Approximate values from a learned model for real and hypothetical materials (not first-principles results).

According to ML-DFT (r2SCAN), Y7Al3Ni17Te8 in Imm2 has a resistivity–mean free path product along the worst axis of 96 ×10⁻¹⁶ Ω m².